Machine-learning estimates, not calculations

ML-estimated r2SCAN+rVV10 predicts that fcc Pd(111)/orthorhombic IrGe(011) has a work of separation (WoS) of 3.29 J m⁻².

ML-estimated r2SCAN+rVV10 gives rhombohedral B₁₃C₂(0001)/C15 MgCu₂(111) a work of separation (WoS) of 3.32 J m⁻².

ML-estimated r2SCAN+rVV10 predicts that Cmcm ScGe(111) on P63/mmc Nd(0001) has a work of separation (WoS) of 2.05 J m⁻².

ML-estimated r2SCAN+rVV10 gives fluorite-type PtIn₂(110)/trigonal SiTe₂(011̄1) a work of separation (WoS) of 0.98 J m⁻².

ML-estimated r2SCAN+rVV10 gives P63/mmc Sr(10-10) on Pnma NiSi(001) a work of separation (WoS) of 2.07 J m⁻².

ML-estimated r2SCAN+rVV10 predicts that hexagonal MoSe₂(0001)/cubic Mg₃NF₃(100) has a work of separation (WoS) of 0.42 J m⁻².

ML-estimated r2SCAN+rVV10 gives Fm-3m PbTe(111) on R-3m RbTbS2(10-14) a work of separation (WoS) of 0.42 J m⁻².

ML-estimated r2SCAN+rVV10 gives hexagonal Nb₄AlC₃(0001)/hexagonal GaN(0001)B (remark: this method failed a lab check: work of separation) a work of separation (WoS) of 3.82 J m⁻².

ML-estimated r2SCAN+rVV10 predicts that orthorhombic CoGe₂(110)/B2 PrMg(110) has a work of separation (WoS) of 2.86 J m⁻².

ML-estimated r2SCAN+rVV10 predicts that Fd-3m Ca2Nb2O7(110) on F-43m ZnTe(110) has a work of separation (WoS) of 0.34 J m⁻².

ML-estimated r2SCAN+rVV10 predicts that orthorhombic Ge₂ON₂(110)/HfO₂(011) (Pbca) has a work of separation (WoS) of 2.36 J m⁻².

ML-estimated r2SCAN+rVV10 gives rock-salt InTe(111)/cubic LaB₆(111) a work of separation (WoS) of 0.82 J m⁻².

ML-estimated r2SCAN+rVV10 predicts that tetragonal Sn(100)/trigonal HfS₂(0001) (remark: this method failed a lab check: work of separation) has a work of separation (WoS) of 0.48 J m⁻².

ML-estimated r2SCAN+rVV10 predicts that P42/mnm CrO2(110) on F-43m ZnSe(110) (remark: this method failed a lab check: work of separation) has a work of separation (WoS) of 0.74 J m⁻².

ML-estimated r2SCAN+rVV10 predicts that tetragonal NbPd₃(112)/cubic PdCu₃(110) has a work of separation (WoS) of 3.37 J m⁻².

ML-estimated r2SCAN+rVV10 predicts that A15 Nb₃Te(110)/antifluorite Mg₂Si(110) (remark: this method failed a lab check: work of separation) has a work of separation (WoS) of 2.83 J m⁻².

ML-estimated r2SCAN+rVV10 predicts that orthorhombic CrB(010)/orthorhombic OsP₂(010) (remark: this method failed a lab check: work of separation) has a work of separation (WoS) of 3.8 J m⁻².

ML-estimated r2SCAN+rVV10 gives P21/c Co2Al9(001) on P3121 Te(10-10) (remark: this method failed a lab check: work of separation) a work of separation (WoS) of 1.3 J m⁻².

ML-estimated r2SCAN+rVV10 predicts that the Zn(0001)–polar orthorhombic hafnia-structured HfO₂(100) interface (remark: this method failed a lab check: a work of adhesion's change between two substrates) has an interfacial cleavage energy of 0.56 J m⁻².

ML-estimated r2SCAN+rVV10 gives trigonal HfS₂(0001)/rhombohedral MoS₂(0001) a work of separation (WoS) of 0.28 J m⁻².

ML-estimated r2SCAN+rVV10 predicts that P312 SrGeTeO6(11-20) on Fm-3m LiF(100) has a work of separation (WoS) of 0.64 J m⁻².

ML-estimated r2SCAN+rVV10 predicts that P4/nmm TmOI(001) on P63/mmc SrCuAs(10-10) has a work of separation (WoS) of 0.48 J m⁻².

ML-estimated r2SCAN+rVV10 gives cubic Fe(110)/tetragonal AgAlSe₂(103) (remark: this method failed a lab check: work of separation) a work of separation (WoS) of 2.02 J m⁻².

ML-estimated r2SCAN+rVV10 predicts that bcc Ta(110)/cubic ZrB₁₂(110) has a work of separation (WoS) of 5.51 J m⁻².